Neural-network predictions (not simulated directly).

Nb₅N₂ in F-43m / ML-r2SCAN meta-GGA / electrical resistivity at 300 K 116 μΩ·cm
CaSi7N10 in Pc, interstitial N / ML-r2SCAN with HSE06 band edges (remark: further charges may be stable) / trap level Et − Ev (0/-) 2.60 eV